None of the values below was calculated or measured; each is a machine-learned estimate of what the named method would yield. Some random noise has been added.

The entry for the V_Se defect next to Ni occupying one Mo site in 1L-MoSe2 records the estimated HSE06 neutral binding energy (referenced to the two isolated neutral defects, positive if pairing is favoured) as 2.56 eV.
The relaxed interfacial work of separation obtained with estimated r²SCAN for Ag (111)/VN (001) (rock salt structure) with C at a coverage of 1 ML between film and substrate (remark: not checked against measurements) is 0.2 J m-2.
The estimated HSE06 functional places the binding energy of the complex for neutral pair from neutral constituents (positive = bound) for a vanadium atom occupying a germanium lattice site next to interstitial sodium in zincblende SiGe (compositionally ordered alloy) at 0.7 eV.
The estimated r²SCAN+rVV10 functional places the work of separation (relaxed, with the impurity staying on whichever surface gives the lower energy) for the Ru (0001)/Sr-terminated SrSnO3 (010) (orthorhombic perovskite structure) interface after the addition of H at an areal density of 13.3 nm^-2 (remark: this method failed a lab check: a work of adhesion's change between two substrates) at 1.08 J m-2.
For the Au (111)/ReO3 (110) (rhenium trioxide structure) interface after the addition of an amount of O equivalent to 0.73 ML (remark: this method has passed no lab check, and failed one on pairs that react), we find the estimated r²SCAN+rVV10 relaxed separation work to be about 0.31 J m-2.
